# ML estimates for real and hypothetical materials

We ran ML-r²SCAN on Ca₆O₅Ag (Cmmm) and found that its minimum unscreened plasma energy over polarizations is 0.90 eV. When Sn₄Ag₃Ca₂ (Fmmm) is calculated with ML-r²SCAN, the minimum unscreened plasma energy over polarizations is 4.20 eV. We ran ML-r²SCAN on AgMnNiAl5 (I4mm) and found that its minimum unscreened plasma energy over polarizations is 3.51 eV. When Ni₂NbMg (I4/mmm) is calculated with ML-r²SCAN, the minimum unscreened plasma energy over polarizations is 3.24 eV. We ran ML-r²SCAN on GaBa₂Ge₃ (Cm) and found that its minimum unscreened plasma energy over polarizations is 2.52 eV. We ran ML-r²SCAN on Bi₃Pd₇ (C2/m) and found that its minimum unscreened plasma energy over polarizations is 3.41 eV. When Ni₃Mg₄Ge₄S₈ (I4/mmm) is calculated with ML-r²SCAN, the minimum unscreened plasma energy over polarizations is 0.38 eV. We ran ML-r²SCAN on Rh₃Ru₂Al₄MnHo (R3̄m) and found that its minimum unscreened plasma energy over polarizations is 2.58 eV.